Surrogate-model predictions (not first-principles results):

With ML-r2SCAN+rVV10, we obtain for amorphous Al40In33Pd27 oxide (remark: a learned potential made the glass) a density of 5.35 g/cm³.

With ML-r2SCAN+rVV10 with HSE06 band edges, we obtain for a VN(100)/ZrSiO₄(110) Schottky contact (remark: this method failed a lab check) an electron barrier of 1.54 eV.

With ML-r2SCAN+rVV10, we obtain for a two-layer CoGe₃Cl₂(OH)₆ slab (remark: this method failed a lab check) a work of separation of 0.502 J/m².

Calculations on the Ti₂Pd/BAs(110) interface with ML-r2SCAN yield an interface energy of 0.34 J/m².